Compound & Symmetry & Method & Static dielectric constant ε$_0$ \\
\hline
Ba$_6$Y$_2$Fe$_4$O$_{15}$ & P2/c, #13 & ML-r²SCAN+U, with HSE06's ε∞ & 19.3 \\